Task: estimate the ML-r²SCAN with HSE06's shift result for melt-quenched amorphous As57Se20S23 (remark: a learned potential made the glass; this method failed a lab check).
Answer: estimated E_Tauc 1.5 eV

Task: estimate the ML-r²SCAN with HSE06's shift result for melt-quenched amorphous (TeO2)0.534(BaO)0.33(Ta2O5)0.136 (remark: a learned potential made the glass; this method failed a lab check).
Answer: estimated E_Tauc 4.0 eV

Q: What does ML-r²SCAN with HSE06's shift give for amorphous Sr oxynitride with 10% N (remark: a learned potential made the glass; this method failed a lab check)?
A: The estimated E_Tauc is 2.7 eV.

Q: What does ML-r²SCAN with HSE06's shift give for melt-quenched amorphous (La2O3)0.62(MgO)0.347(P2O5)0.033 (remark: a learned potential made the glass; this method failed a lab check)?
A: The estimated E_Tauc is 4.9 eV.

Task: estimate the ML-r²SCAN with HSE06's shift result for amorphous Si61B26La13 oxide (remark: a learned potential made the glass; this method failed a lab check).
Answer: estimated E_Tauc 6.7 eV

Q: What does ML-r²SCAN with HSE06's shift give for amorphous Cu54Lu20Si14Zr12 oxide (remark: a learned potential made the glass; this method failed a lab check)?
A: The estimated E_Tauc is 4.0 eV.

Task: estimate the ML-r²SCAN with HSE06's shift result for melt-quenched amorphous Ga50Te50 (at.%) (remark: a learned potential made the glass; this method failed a lab check).
Answer: estimated E_Tauc 1.1 eV

Task: estimate the ML-r²SCAN with HSE06's shift result for melt-quenched amorphous Si0.76Y0.15Ta0.09O0.624N0.898 (remark: a learned potential made the glass; this method failed a lab check).
Answer: estimated E_Tauc 3.9 eV

Task: estimate the ML-r²SCAN with HSE06's shift result for melt-quenched amorphous (SiO2)0.81(ZnO)0.19 (remark: a learned potential made the glass; this method failed a lab check).
Answer: estimated E_Tauc 5.3 eV

Task: estimate the ML-r²SCAN with HSE06's shift result for melt-quenched amorphous (HfO2)0.742(Y2O3)0.157(La2O3)0.101 (remark: a learned potential made the glass; this method failed a lab check).
Answer: estimated E_Tauc 5.5 eV

Task: estimate the ML-r²SCAN with HSE06's shift result for melt-quenched amorphous (WO3)0.742(Ta2O5)0.258 (remark: a learned potential made the glass; this method failed a lab check).
Answer: estimated E_Tauc 4.1 eV

Task: estimate the ML-r²SCAN with HSE06's shift result for a-Hf53La27P20 (remark: a learned potential made the glass; this method failed a lab check).
Answer: estimated E_Tauc 2.7 eV

Q: What does ML-r²SCAN with HSE06's shift give for melt-quenched amorphous (ZrO2)0.74(TiO2)0.167(La2O3)0.042(GeO2)0.052 (remark: a learned potential made the glass; this method failed a lab check)?
A: The estimated E_Tauc is 4.5 eV.

Q: What does ML-r²SCAN with HSE06's shift give for melt-quenched amorphous Si18As40Sb42 (remark: a learned potential made the glass; this method failed a lab check)?
A: The estimated E_Tauc is 0.4 eV.

Q: What does ML-r²SCAN with HSE06's shift give for melt-quenched amorphous (WO3)0.656(MgO)0.269(Ga2O3)0.075 (remark: a learned potential made the glass; this method failed a lab check)?
A: The estimated E_Tauc is 4.3 eV.

Q: What does ML-r²SCAN with HSE06's shift give for melt-quenched amorphous Al0.51Zr0.3Hf0.19O1.544N0.134 (remark: a learned potential made the glass; this method failed a lab check)?
A: The estimated E_Tauc is 4.6 eV.

Task: estimate the ML-r²SCAN with HSE06's shift result for amorphous Ge43Sn8Te49 (remark: a learned potential made the glass; this method failed a lab check).
Answer: estimated E_Tauc 0.3 eV

Task: estimate the ML-r²SCAN with HSE06's shift result for melt-quenched amorphous (SiO2)0.734(B2O3)0.266 (remark: a learned potential made the glass; this method failed a lab check).
Answer: estimated E_Tauc 8.2 eV

Q: What does ML-r²SCAN with HSE06's shift give for melt-quenched amorphous Ge5Sb3Te89Se3 (remark: a learned potential made the glass; this method failed a lab check)?
A: The estimated E_Tauc is 0.5 eV.

Q: What does ML-r²SCAN with HSE06's shift give for amorphous Sr39Si32Al17Ti12 oxide (remark: a learned potential made the glass; this method failed a lab check)?
A: The estimated E_Tauc is 4.9 eV.

Q: What does ML-r²SCAN with HSE06's shift give for amorphous Sr55W45 oxide (remark: a learned potential made the glass; this method failed a lab check)?
A: The estimated E_Tauc is 4.8 eV.

Task: estimate the ML-r²SCAN with HSE06's shift result for melt-quenched amorphous Ti26Ge17Se37S20 (remark: a learned potential made the glass; this method failed a lab check).
Answer: estimated E_Tauc 1.6 eV

Q: What does ML-r²SCAN with HSE06's shift give for melt-quenched amorphous (Al2O3)0.39(La2O3)0.23(Sc2O3)0.2(P2O5)0.18 (remark: a learned potential made the glass; this method failed a lab check)?
A: The estimated E_Tauc is 6.1 eV.

Q: What does ML-r²SCAN with HSE06's shift give for amorphous Si18As20Se62 (remark: a learned potential made the glass; this method failed a lab check)?
A: The estimated E_Tauc is 2.0 eV.